Properties predicted by machine learning.

ML-r2SCAN meta-GGA run on AsC2Ti3 in P63/mmc, #194 finished: real relative permittivity (n² − k²) at 633 nm = 1
ML-r2SCAN meta-GGA run on H12N6Na4Zn in Fdd2, #43 finished: predicted Eg^dir = 2.6 eV